Estimated by a model fitted to DFT

{"compound": "monoclinic HfO2", "space_group": "P21/c", "system": "Mn on Hf's site next to interstitial Mn", "method": "ML-predicted HSE06", "pair binding energy for Fermi level in the middle of the gap (energy released on pairing) [eV]": 2.03}